Estimated by a model fitted to DFT

| Compound | Method | Remark | Interfacial work of separation [J m-2] |
|---|---|---|---|
| P4/mmm MnPd(001) on Fm-3m Al(100) | ML-estimated r2SCAN+rVV10 | - | 4.68 |
| In (001) [I4/mmm]/SrHBr (001) [P4/nmm] stack | ML-estimated r2SCAN+rVV10 | this method failed a lab check: work of separation | 0.25 |
| NbAs (001) [I4_1md]/TiSi2 (111) [Fddd] stack | ML-estimated r2SCAN+rVV10 | - | 3.97 |
| Ti3AlC2 (0001) [P6_3/mmc]/B6As (0001) [R-3m] stack | ML-estimated r2SCAN+rVV10 | this method failed a lab check: work of separation | 5.45 |
| ZnS (0001)B [P6_3mc]/CaWO4 (112) [I4_1/a] stack | ML-estimated r2SCAN+rVV10 | - | 0.56 |
| SrRuO3 (010) [Pnma]/Zr3Ge (100) [P4_2/n] stack | ML-estimated r2SCAN+rVV10 | - | 5.23 |
| Na (100) [Im-3m]/V3S (110) [I-42m] stack | ML-estimated r2SCAN+rVV10 | - | 0.95 |
| P-3m1 SiTe2(01-11) on Fm-3m CaF2(110) | ML-estimated r2SCAN+rVV10 | this method failed a lab check: work of separation | 0.22 |